| compound | symmetry | functional | remark | result |
|---|---|---|---|---|
| CrSnVO6 | P6322, no. 182 | ML-r2SCAN+U+rVV10 | - | hole eff. mass 4.0 m_0 |
| TaSi | Pm-3m, no. 221 | ML-DFT-r2SCAN | - | ΔE_f -0.10 eV per atom |
| Zr deposited on α-Ga2O3 (0001) | - | ML-DFT-r2SCAN | - | interfacial energy γ -5.62 J m-2 |
| Ba4CaZn2Cr4F28 | C2, no. 5 | ML-r2SCAN+U | - | ΔE_f -3.39 eV per atom |
| amorphous SiO2/HfO2 gate stack with 75% Sn–25% Be oxide dipole layer | - | ML-DFT-r2SCAN | a learned potential made the glass; this method failed a lab check; the HfO2 is largely crystalline | ΔV_T 0.003 V |
| RuPuS4(SH)2 | P-1 | ML-DFT-HSE06 | - | estimated energy gap 1.03 eV |
| glassy In–Ga–Sn–O (21 at.% In, 12.5 at.% Ga, 5.4 at.% Sn and 61.1 at.% O) | - | ML-r2SCAN+rVV10 | a learned potential made the glass | E-modulus 114 GPa |
| BiAl0.5Sc0.5O3/Sr0.5Pb0.5Hf0.5Ti0.5O3 on SrTiO3(001) | - | an ML model of a dielectric-dependent hybrid with spin–orbit coupling | this method failed a lab check | electron barrier from BiAl0.5Sc0.5O3 into Sr0.5Pb0.5Hf0.5Ti0.5O3 0.25 eV |